Rough figures, taken from calculations and perturbed at random

GeO2 (space group P3121), migration of interstitial titanium, α-quartz, charge +2 by approximate r2SCAN (remark: At the highest saddle the closed shell isn't the lowest electronic state) => activation energy for migration (in all three dimensions) 2.59 eV
NiSi, Nb_Ni–V_Ni pair, orthorhombic by approximate r2SCAN => migration barrier (along [0 1 0]) 1.67 eV
W, vacancy-mediated Ti_W (V_W partner), bcc by approximate r2SCAN => activation energy for migration (in all three dimensions) 1.76 eV
rutile TiO2, interstitially diffusing C, q = +4 by approximate HSE06 => hopping barrier for long-range diffusion (along [0 0 1]) 0.7 eV
monoclinic ZrO2, Y on Zr moving with a neighbouring V_Zr carrying total charge -5 by approximate HSE06 (remark: The guest and the vacancy have formal charges of one sign, so they may repel, and be kept together only by the definition) => rate-limiting migration barrier (along [0 0 1]) 2.37 eV
LiTaO3, +3 state of La interstitial, rhombohedral by approximate HSE06 => migration barrier (within the (0 0 1) plane) 4.58 eV
SiC (space group F-43m), Ge atom at an interstitial site with charge 0, 3C by approximate r2SCAN => long-range migration barrier (in all three dimensions) 1.63 eV
α-quartz SiO2, interstitial Al carrying total charge +1 by approximate r2SCAN => rate-limiting migration barrier (along [0 0 1]) 1.75 eV
HfZrO4, diffusing In interstitials, q = +1, ordered ferroelectric by approximate HSE06 => kinetic barrier to long-range diffusion (along [1 0 0]) 1.61 eV
BN, interstitial S with charge 0, hexagonal by approximate r2SCAN => rate-limiting migration barrier (within the (0 0 1) plane) 0.11 eV
tetragonal SrTiO3, B interstitial carrying total charge +3 by approximate HSE06 => migration energy (in all three dimensions) 1.68 eV
silicon, interstitially diffusing Li [+1] by approximate r2SCAN => migration barrier (in all three dimensions) 1.33 eV
GaSb, -4 state of Mg_Ga + V_Ga complex, zinc-blende by approximate r2SCAN (remark: The guest and the vacancy have formal charges of one sign, so they may repel, and be kept together only by the definition; In r2SCAN a form with the empty site further from the guest, or the host further rearranged, lies up to 0.1 eV below the lowest compact form; The r2SCAN search in 128 sites also met a path whose top is at only about 1.6 eV) => energy barrier for diffusion (excluding formation) (in all three dimensions) 1.57 eV
CaF2 (space group Fm-3m), +2 state of Mg_i, fluorite-type by approximate HSE06 => migration barrier (in all three dimensions) 2.17 eV
WS2, Be interstitial with charge +2, bulk 2H by approximate HSE06 => activation energy for migration (within the (0 0 1) plane) 0.44 eV
C (space group Fd-3m), interstitial Hf diffusion, diamond-cubic, charge 0 by approximate HSE06 => hopping barrier for long-range diffusion (in all three dimensions) 3.09 eV